# Predictions of a model fitted to DFT (not calculations)

- GaMoO6W [Pc]: ML-HSE06, on the structure from r2SCAN+U high-frequency dielectric constant ε∞ 5.98